- ordered CsI0.25Br0.75 in Cmmm: ML-DFT-HSE06 estimated band gap 5.1 eV
- Ba4Mn3AsO12 in R-3m: ML-r2SCAN+U (remark: without LO-TO splitting) top optical phonon 749 cm⁻¹
- hexagonal TiSe(10-10) on top of trigonal CaCd2P2(10-11): ML-r2SCAN+rVV10 with HSE06 band edges (remark: this method failed a lab check) electron barrier 1.0 eV
- CaSiBi(21-31) surface in P-62m: ML-DFT-r2SCAN work function 3.7 eV
- TiSnS3 in Pnma: ML-HSE06+D3 energy of formation -1.1 eV per atom
- SrRuO3 in R-3c, (10-11) surface: ML-DFT-r2SCAN work function 3.7 eV
- MnCoSn(11-20) surface in P6_3/mmc: ML-DFT-r2SCAN surface energy 1.1 J/m²
- Ga3RhS2 in P-3m1: ML-DFT-HSE06 estimated band gap 0.0 eV
- glassy (HfO2)0.489(SiO2)0.424(Y2O3)0.087: ML-r2SCAN with HSE06's shift (remark: a learned potential made the glass; this method failed a lab check) estimated Tauc gap 5.9 eV
- melt-quenched amorphous W52Zr18B30 (at.%): ML-DFT-r2SCAN (remark: a learned potential made the glass) formation energy 0.0 eV/atom
- CaAu6Zn in P4/mmm: ML-DFT-r2SCAN plasma frequency 5.7 eV
- 2L-AuSiSe3: ML-r2SCAN+rVV10 (remark: this method failed a lab check) work of separation 0.29 J/m²